- Y$_2$O$_2$Te (No. 164), Te monovacancy (V$_\text{Te}$): ML-HSE06 (remark: further charges may be stable) (+1/0) level relative to the valence band maximum 1.30 eV
- Ba$_3$(PO$_4$)$_2$ (No. 166), Ba-site La (La$_\text{Ba}$): ML-r2SCAN with HSE06 band edges (remark: further charges may be stable) (+1/0) level relative to the valence band maximum 6.01 eV
- Ba$_3$SnSeS$_3$ (No. 160), Sn-site Sb (Sb$_\text{Sn}$): ML-r2SCAN with HSE06 band edges (remark: further charges may be stable) (+1/0) level relative to the valence band maximum 1.38 eV
- Ca$_2$Ta$_2$O$_7$ (No. 12), O-site F (F$_\text{O}$): ML-HSE06 (remark: further charges may be stable) (+1/0) level relative to the valence band maximum 4.85 eV